{"formula": "Cu6InGe", "sg": "Pmm2", "xc": "ML-GGA-PBEsol", "estimated band gap [eV]": 0.00}
{"formula": "Sc3Nb2MoC6", "sg": "C2/m", "xc": "ML-r²SCAN", "estimated band gap [eV]": 0.00}